a-La<sub>0.54</sub>Sn<sub>0.46</sub>O<sub>1.51</sub>N<sub>0.15</sub> by ML-r2SCAN+rVV10 (remark: a learned potential made the glass) => formation energy -2.66 eV/atom